Estimates, from a fitted model

Table. ML-estimated formation enthalpy [eV/atom].
Y5P3 | -1.45
iron(III) iodide | -0.30
Ga2Br3Cl3 | -1.22
FeSr2O3 | -2.57
LaAlH6 | -0.34
FeSBr | -0.63
DyTm | -0.07
LuPt2 | -1.01
K2PCl3F2 | -2.00
Ti0.99Bi0.01Cl2 | -1.78
CrNbO2 | -2.18
NbH5 | 0.05
LiCeF4 | -4.02
Os2Ag3VS8 | -0.41
NiTaO3 | -2.35
RhBiCl3 | -0.83
YbAsI6 | -0.77
LaAgCs2F6 | -3.15
Hg5I2O4 (Ibam, No. 72) | -0.48
Nb2O3 | -2.56
SbAu (P63/mmc, No. 194) | -0.06
CsBa2Ta3O10 | -3.16
YGa5Fe0.04Co0.96 | -0.45
Te2GeH4O10 | -1.24